Estimated by a model fitted to DFT

With estimated HSE06, we obtain for interstitial F next to interstitial Li in germanium a binding energy (positive if they attract) (F_i(-1) + Li_i(+1) → F_i–Li_i(0)) of 0.55 eV. Calculations on the K_Hf substitutional defect immediately neighbouring In substituting for Hf in polar orthorhombic HfO2 with ML-predicted HSE06 yield a fixed-charge binding energy (q = -2) of 0.37 eV. Calculations on a complex of an extra Be atom between lattice sites and one F atom in an interstitial position at nearest-neighbour separation in 4H-SiC [P63mc] with ML-predicted HSE06 yield a binding energy when E_F lies at the valence band's top of 0.02 eV. With ML-predicted HSE06, we obtain for an Ag_Si substitution next to a Li atom at an interstitial site in alpha-quartz SiO2 [P3221] (remark: shallow levels aren't counted) a transition level below conduction band (-1/-2) of 3.89 eV. Calculations on S substituting for N paired with Y on the Ga sublattice at nearest-neighbour distance in wurtzite GaN [P63mc] with ML-estimated HSE06 yield a binding energy in the neutral charge state of -0.15 eV. Calculations on C on Zr's site next to In on Zr's site in monoclinic ZrO2 with estimated HSE06 yield a binding energy (positive if they attract) (C_Zr(0) + In_Zr(-1) → C_Zr–In_Zr(-1)) of 0.4 eV. With surrogate HSE06, we obtain for Ti on Al's site next to interstitial Li in α-Al2O3 [R-3c] (remark: shallow levels aren't counted) a transition level above valence band (0/-2) of 7.86 eV. Calculations on interstitial Fe beside N on the Si site in diamond cubic Si [Fd-3m] with ML-predicted HSE06 yield a binding energy (positive if they attract) (between neutral defects) of 1.31 eV. With ML-r2SCAN, we obtain for Sc_i in the +3 charge state in hafnon, HfSiO4 an energy barrier for diffusion (excluding formation) of 0.75 eV. With estimated HSE06, we obtain for As substituting for In next to Na replacing an In atom in zinc-blende InP [F-43m] (remark: shallow levels aren't counted) a location of ε(0/-1) above the valence band edge of 1.15 eV. With ML-estimated HSE06, we obtain for a complex of Fe replacing a Zr atom and a Fe interstitial in HfZrO4 [Pc] (an ordered alloy) a binding energy (positive if they attract) (Fe_Zr(-1) + Fe_i(+1) → Fe_Zr–Fe_i(0)) of 0.94 eV. With ML-estimated HSE06, we obtain for Hf on In's site next to a vacancy of In in bixbyite In2O3 (remark: shallow levels aren't counted) an energy of the +2/+1 transition above the valence band top of 0.49 eV.